{"compound": "Ga2 O6 Tl1", "space_group": "P42/mnm, No. 136", "method": "ML-r2SCAN", "bulk modulus B [GPa]": 173}
{"compound": "Ge1 Mg1 Mn5 O24 P6", "space_group": "P1, No. 1", "method": "ML-r2SCAN+U", "electron effective mass [m_e]": 4}
{"compound": "Fe6 Si1 Zn1", "space_group": "I4/mmm, No. 139", "system": "neutral Zn monovacancy (VZn), Zn-rich", "method": "ML-r2SCAN", "defect formation enthalpy ΔHf [eV]": 1.5}
{"compound": "Cl6 Fr2 Na1 Sc1", "space_group": "R-3m, No. 166", "system": "at 300 K", "method": "ML-r2SCAN+rVV10", "isotopically pure κph [W/m·K]": 0.6}
{"compound": "1L WSi2N4/IrTe2 interface", "method": "ML-r2SCAN+rVV10", "unrelaxed W_sep [J m⁻²]": 0.3}
{"compound": "monolayer Bi2Te3 on Os(0001)", "method": "ML-r2SCAN+rVV10", "unrelaxed W_sep [J m⁻²]": 1.9}
{"compound": "Pt1 Re4 Y5", "space_group": "P4/mmm, No. 123", "system": "Re–Pt antisite pair, charge: 0", "method": "ML-r2SCAN", "E_f (close antisite pair) [eV]": 0.4}
{"compound": "non-crystalline (HfO2)0.78(La2O3)0.116(Y2O3)0.104", "method": "ML-r2SCAN", "remark": "a learned potential made the glass", "static dielectric constant ε0": 20}
{"compound": "Co1 Nb8 O9", "space_group": "Pmmm, No. 47", "method": "ML-r2SCAN", "electron-phonon resistivity at 300 K [micro-ohm cm]": 57}
{"compound": "6H-SiC(000-1) contacted by Ni2In", "method": "ML-r2SCAN", "interfacial energy [J m⁻²]": 0.7}
{"compound": "EuSc8Bi2PbN2O2", "space_group": "R3m", "method": "ML-r2SCAN", "E_f [eV/atom]": -1.6}
{"compound": "Ba7 La1 O8", "space_group": "Fm-3m, No. 225", "system": "neutral O monovacancy (VO), O-rich", "method": "ML-r2SCAN+rVV10", "defect formation enthalpy ΔHf [eV]": 6.7}
{"compound": "MoSeS", "space_group": "P-3m1", "system": "interstitial H", "method": "ML-DD-RSH-CAM", "remark": "further charges may be stable", "(+1/0) CTL above the VBM [eV]": 0.9}
{"compound": "Fe1 Ge1 Rh1", "space_group": "P4/nmm, No. 129", "method": "ML-r2SCAN", "Drude plasma frequency [eV]": 3.3}
{"compound": "Ga5P3Se3", "space_group": "Pmm2", "system": "Mg on Ga's site", "method": "ML-DD-RSH-CAM", "remark": "further charges may be stable", "acceptor ionization energy (0/-1) [eV]": 0.5}
{"compound": "Ag3 La1 Sn2", "space_group": "C2/m, No. 12", "method": "ML-r2SCAN+rVV10", "bulk modulus B [GPa]": 77}
{"compound": "PdPb2 on ZnS(110)", "method": "ML-r2SCAN", "interfacial energy [J m⁻²]": 0.7}
{"compound": "TbAl7FeCu3Au15", "space_group": "P4/mmm", "method": "ML-r2SCAN", "Drude plasma frequency [eV]": 5.0}
{"compound": "Al1 Ga2 S2 Se2", "space_group": "Pnnm, No. 58", "method": "ML-r2SCAN+rVV10", "remark": "without LO-TO splitting", "maximum zone-center phonon frequency (no LO-TO splitting) [1/cm]": 437}
{"compound": "In0.375Ga0.625As0.875Sb0.125/In0.625Ga0.375As0.8125P0.1875 interface (substrate: InP(001))", "method": "ML-HSE06+SOC", "remark": "this method failed a lab check", "electron barrier from In0.375Ga0.625As0.875Sb0.125 into In0.625Ga0.375As0.8125P0.1875 [eV]": 0.0}
{"compound": "SmPd2Ga", "space_group": "Pnma", "method": "ML-r2SCAN", "bulk modulus B [GPa]": 114}
{"compound": "Au", "space_group": "Fm-3m, No. 225", "system": "dilute Ga dopant", "method": "ML-r2SCAN", "dissolution energy from the elemental solute [eV]": -0.2}
{"compound": "β-In0.25Ga1.75O3/β-Al0.25In0.25Ga1.5O3 interface (substrate: β-Al0.25Ga1.75O3(010))", "method": "an ML model of a dielectric-dependent hybrid+SOC", "remark": "this method failed a lab check", "electron barrier from β-In0.25Ga1.75O3 into β-Al0.25In0.25Ga1.5O3 [eV]": 0.2}
{"compound": "Al4 Cd2 Te11 Zn3", "space_group": "C2, No. 5", "method": "ML-r2SCAN and r2SCAN+rVV10", "εs": 10}